Calculated results with some random noise added

[approximate HSE06] HfO2 (space group Pca21), Ti on the Hf sublattice in the first coordination shell of Sr on the Hf sublattice: ε(-2/-3) above the valence band maximum = 4.36 eV
[approximate HSE06] theta-Al2O3 (space group C2/m), nearest-neighbour pair of one Hf atom in place of a host Al atom and a single O vacancy (remark: Hf_Al–v_O(+3) has rearranged away from the named sites): transition level above valence band (+3/+1) = 2.64 eV
[approximate HSE06] zinc-blende SiC, 1NN complex of C occupying one Si site with C at a site normally held by Si: complex binding energy with E_F at the conduction band's bottom = -0.08 eV
[approximate HSE06] alpha-quartz SiO2 (space group P3221), Cu_i interstitial: transition level for +2/+1 relative to the VBM = 0.94 eV
[approximate HSE06] diamond cubic Si (space group Fd-3m), nearest-neighbor pair of a C interstitial and Sb substituting for Si: E_B (neutral) = 0.48 eV